compound	space group	method	result
Pd4Ga(01-18) slab	R-3m	ML-r²SCAN+rVV10	WF 4.98 eV
Fe2W3O12(010) slab	P-1	ML-r²SCAN+U+rVV10	ionization potential (IP) 8.18 eV